Estimated by a model fitted to DFT

According to surrogate r2SCAN+rVV10, rhombohedral RbPrSe$_2$ (0001) covered by cubic PbS (111) has a work of separation (WoS) of 0.86 J/m².
At the surrogate r2SCAN+rVV10 level, orthorhombic Ir$_2$Si (001) covered by hexagonal YSi$_2$ (11$\bar{2}$0) shows a work of separation (WoS) of 3.36 J/m².
According to surrogate r2SCAN+rVV10, orthorhombic Nb$_2$B$_3$ (010) covered by fluorite-type PtIn$_2$ (110) has a work of separation (WoS) of 2.88 J/m².
At the surrogate r2SCAN+rVV10 level, cubic ThN (100) covered by cubic V$_3$Sb (100) shows a work of separation (WoS) of 2.52 J/m².